Within ML-r2SCAN, Zr2Ni3Pt3 in Pmmm is found to have an estimated band gap of 0.00 eV. Interstitial O in LiNd(SeO4)2 in P-1 was studied in ML-HSE06 (remark: further charges may be stable; 4f levels left out), where its transition level above valence band (+1/0) equals 2.26 eV. Within ML-r2SCAN+rVV10, a (001)-oriented surface of KOH in P4/nmm is found to have an ionization potential of 4.15 eV. Within ML-HSE06, CaCu2O2 (calcium copper oxide) in I41/amd (remark: without LO-TO splitting) is found to have a top optical phonon of 634 cm⁻¹.